amorphous Ge29Sb8Te63 / ML-r²SCAN+D3 (remark: a learned potential made the glass) / formation energy 0.04 eV/atom
glassy SiTiMgOx (Si:Ti:Mg = 79:11:10) / ML-DFT (r2SCAN) (remark: a learned potential made the glass) / formation energy -2.93 eV/atom
amorphous Sr$_{0.55}$Si$_{0.45}$O$_{x}$N$_{y}$ (N/(N+O) = 0.28) / ML-DFT (r2SCAN) (remark: a learned potential made the glass) / formation energy -2.59 eV/atom
amorphous Al68Si27Sc5 oxide / ML-DFT (r2SCAN) (remark: a learned potential made the glass) / formation energy -3.09 eV/atom